Formula & Symmetry & Theory & Result \\
\hline
Ca$_{2}$LiIr$_{4}$Al$_{3}$ & P-4m2, tetragonal & ML-r2SCAN & reflectance at the local minimum of the reflection spectrum 52.6 % \\
AlTiSbO$_{6}$ & Pnc2, orthorhombic & ML-r2SCAN+rVV10 & atomic volume 10.15 Å³/atom \\
CsGdNiSe$_{3}$ & Cmcm, orthorhombic & ML-r2SCAN+rVV10 and HSE06 & electronic contribution to the polarizability 25.9 Å³ per formula unit \\
Cr$_{3}$N$_{2}$ & Pnma, orthorhombic & ML-r2SCAN & saturation magnetisation μ_0M_s 0.003 T \\